Surrogate-model predictions

[ML-estimated HSE06] diamond cubic Si, In_Si-Be_i complex: binding energy at E_F = the valence band's top = 1.1 eV
[ML-HSE06] monoclinic HfO2, Co interstitial beside C at an O site: binding energy of the complex formed via C_O(+6) + Co_i(+2) → C_O–Co_i(+8) = -2.21 eV